Estimated by a model fitted to DFT

Formula & Space group & System & Method & Result \\
\hline
monoclinic Ga$_{2}$O$_{3}$ & - & defect pair of a Ga vacancy and substitutional C on the Ga site & ML-HSE06 hybrid DFT & association energy for C$_\text{Ga}^{•}$ + V$_\text{Ga}$′ → (C$_\text{Ga}$-V$_\text{Ga}$)$^{×}$ (energy cost of separating the pair) 1.33 eV \\
baddeleyite-type HfO$_{2}$ & - & defect pair of an interstitial Be atom and substitutional Mg on the Hf site & estimated HSE06 hybrid DFT & association energy for E$_{F}$ = E$_{v}$ + E$_{g}$/2 (energy cost of separating the pair) 1.91 eV \\
c-BAs & - & defect pair of an interstitial N atom and interstitial As & ML-estimated HSE06 hybrid DFT & association energy for As$_\text{i}^{×}$ + N$_\text{i}^{×}$ → (As$_\text{i}$-N$_\text{i}$)$^{×}$ (energy cost of separating the pair) 2.11 eV \\
θ-Al$_{2}$O$_{3}$ & - & defect pair of an interstitial F atom and an interstitial Cl atom & ML-estimated HSE06 hybrid DFT & association energy for Cl$_\text{i}^{•}$ + F$_\text{i}$′ → (Cl$_\text{i}$-F$_\text{i}$)$^{×}$ (energy cost of separating the pair) 1.48 eV \\
α-SnO & P4/nmm & defect pair of an interstitial K atom and substitutional Cd on the Sn site & ML-predicted HSE06 hybrid DFT & association energy for neutral defects (energy cost of separating the pair) 0.42 eV \\
zinc-blende InP & F-43m & Be on In's site next to interstitial Cl & ML-predicted HSE06 hybrid DFT & association energy for n-type limit, E$_{F}$ = E$_{c}$ (energy cost of separating the pair) 0 eV \\
alpha-quartz SiO2 & P3221 & Na on Si's site next to Se on O's site & ML-HSE06 hybrid DFT & association energy for Na$_\text{Si}^{•}$ + Se$_\text{O}^{•}$ → (Na$_\text{Si}$-Se$_\text{O}$)$^{••}$ (energy cost of separating the pair) 6.5 eV \\
hexagonal La2O3 & P-3m1 & F on O's site next to Ga on O's site & ML-HSE06 hybrid DFT & association energy for F$_\text{O}^{•}$ + Ga$_\text{O}$′′ → (F$_\text{O}$-Ga$_\text{O}$)′ (energy cost of separating the pair) 0.61 eV \\
diamond cubic Si & Fd-3m & As on Si's site next to Fe on Si's site & ML-estimated HSE06 hybrid DFT & association energy for neutral defects (energy cost of separating the pair) 0.33 eV \\
GaAs & - & defect pair of substitutional Si on the As site and substitutional Ag on the Ga site & ML-HSE06 hybrid DFT & association energy for n-type limit, E$_{F}$ = E$_{c}$ (energy cost of separating the pair) -0.92 eV \\
monoclinic ZnGaInO$_{4}$ & P2/m & defect pair of an interstitial Mn atom and a Zn vacancy, long-range-ordered alloy & ML-HSE06 hybrid DFT & association energy for V$_\text{Zn}^{•}$ + Mn$_\text{i}^{••}$ → (V$_\text{Zn}$-Mn$_\text{i}$)$^{•••}$ (energy cost of separating the pair) 3.29 eV \\
rutile SnO$_{2}$ & - & defect pair of substitutional Ga on the Sn site and substitutional C on the O site & ML-predicted HSE06 hybrid DFT & association energy for C$_\text{O}^{••••}$ + Ga$_\text{Sn}$′ → (C$_\text{O}$-Ga$_\text{Sn}$)$^{•••}$ (energy cost of separating the pair) 2.92 eV \\
bixbyite In$_{2}$O$_{3}$ & Ia$\bar{3}$ & defect pair of substitutional Ta on the In site and substitutional Se on the O site & ML-estimated HSE06 hybrid DFT & association energy for Se$_\text{O}^{••••••}$ + Ta$_\text{In}^{••}$ → (Se$_\text{O}$-Ta$_\text{In}$)$^{••••••••}$ (energy cost of separating the pair) -2.8 eV \\
HfSiO4 & I41/amd & Ag on Si's site next to a vacancy of Si & ML-predicted HSE06 hybrid DFT & association energy for Ag$_\text{Si}^{×}$ + V$_\text{Si}^{×}$ → (Ag$_\text{Si}$-V$_\text{Si}$)$^{×}$ (energy cost of separating the pair) 1.76 eV \\
Ge & - & defect pair of an interstitial Cl atom and a substitutional F impurity & surrogate HSE06 hybrid DFT & association energy for neutral defects (energy cost of separating the pair) 2.41 eV \\
HfZrO4 & Pc & interstitial Be next to interstitial Li, an ordered alloy & ML-predicted HSE06 hybrid DFT & association energy for Fermi level at the host's own trapped hole's level (energy cost of separating the pair) -0.15 eV \\
3C-SiC & F-43m & Cl on C's site next to Cl on Si's site & ML-estimated HSE06 hybrid DFT & association energy for Cl$_\text{C}^{••}$ + Cl$_\text{Si}^{•}$ → (Cl$_\text{C}$-Cl$_\text{Si}$)$^{•••}$ (energy cost of separating the pair) 1.4 eV \\
GaN & - & defect pair of an interstitial Ni atom and substitutional S on the N site & ML-predicted HSE06 hybrid DFT & association energy for S$_\text{N}^{•}$ + Ni$_\text{i}^{•}$ → (S$_\text{N}$-Ni$_\text{i}$)$^{••}$ (energy cost of separating the pair) -0.62 eV \\
cubic Y$_{2}$O$_{3}$ & - & defect pair of an interstitial F atom and substitutional Ga on the Y site & ML-estimated HSE06 hybrid DFT & association energy for neutral defects (energy cost of separating the pair) 0.55 eV \\
zircon (ZrSiO$_{4}$) & - & defect pair of substitutional P on the Si site and substitutional Mo on the Zr site & ML-HSE06 hybrid DFT & association energy for Mo$_\text{Zr}^{••}$ + P$_\text{Si}^{•}$ → (Mo$_\text{Zr}$-P$_\text{Si}$)$^{•••}$ (energy cost of separating the pair) -0.61 eV \\
alpha-quartz GeO2 & P3121 & Mn on Ge's site next to interstitial Be & ML-HSE06 hybrid DFT & association energy for neutral defects (energy cost of separating the pair) 2.14 eV \\
wurtzite AlN & P63mc & N on Al's site next to Zn on Al's site & ML-predicted HSE06 hybrid DFT & association energy for p-type limit, E$_{F}$ = E$_{v}$ (energy cost of separating the pair) 0.45 eV \\
GaP & - & defect pair of a Ga vacancy and substitutional W on the Ga site & ML-predicted HSE06 hybrid DFT & association energy for E$_{F}$ = E$_{v}$ + E$_{g}$/2 (energy cost of separating the pair) 1.56 eV \\
wurtzite ZnO & P63mc & interstitial H next to interstitial K & ML-predicted HSE06 hybrid DFT & association energy for H$_\text{i}^{•}$ + K$_\text{i}^{•}$ → (H$_\text{i}$-K$_\text{i}$)$^{••}$ (energy cost of separating the pair) -0.33 eV \\
monoclinic ZrO$_{2}$ & P2$_{1}$/c & defect pair of an interstitial H atom and substitutional Be on the Zr site & ML-predicted HSE06 hybrid DFT & association energy for n-type limit, E$_{F}$ = E$_{c}$ (energy cost of separating the pair) 0.06 eV \\
beta-Si$_{3}$N$_{4}$ & - & defect pair of substitutional Zr on the Si site and substitutional Te on the N site & surrogate HSE06 hybrid DFT & association energy for Te$_\text{N}$′ + Zr$_\text{Si}^{×}$ → (Te$_\text{N}$-Zr$_\text{Si}$)′ (energy cost of separating the pair) 1.93 eV \\
antiferrodistortive TiSrO$_{3}$ & - & defect pair of an interstitial Mn atom and substitutional Se on the O site & ML-estimated HSE06 hybrid DFT & association energy for Fermi level at the host's own trapped hole's level (energy cost of separating the pair) -1.36 eV \\
CdTe & - & defect pair of an interstitial Be atom and substitutional Y on the Cd site & surrogate HSE06 hybrid DFT & association energy for neutral defects (energy cost of separating the pair) 0.23 eV \\
diamond (C) & - & defect pair of a substitutional Au impurity and a substitutional Ag impurity & estimated HSE06 hybrid DFT & association energy for Ag$_\text{C}$′ + Au$_\text{C}^{×}$ → (Ag$_\text{C}$-Au$_\text{C}$)′ (energy cost of separating the pair) 6.19 eV \\
MgO & - & defect pair of an interstitial Be atom and substitutional Sn on the Mg site & ML-predicted HSE06 hybrid DFT & association energy for neutral defects (energy cost of separating the pair) 1.06 eV \\